These calculated values have been blurred a little, so none is exact

* monoclinic HfO2 in P21/c, complex formed by an interstitial Cu atom and Hf-site In: approximate HSE binding energy (In_Hf[-] + Cu_i[+] -> (In_Hf–Cu_i)[0], positive means attraction) 0.5 eV